Properties predicted by machine learning (not calculations)

In1 Rh1 Y1 (space group Pnma, orthorhombic), single Rh ↔ In site swap, charge: 0 / ML-r²SCAN / swap energy ΔE_swap for two nearby atoms 1.59 eV
C1 N1 Sn2 V4 (space group P3̄m1, trigonal) / ML-r²SCAN / bulk modulus B 141 GPa
Cr(110) bonded to Si-ended V₃Si(111) / ML-r²SCAN+rVV10 (remark: this method failed a lab check) / work of separation 3.96 J m⁻²
Cd1 Na2 O4 Pb1 (space group P2/m, monoclinic) / ML-r²SCAN / effective mass of electrons 0.29 m0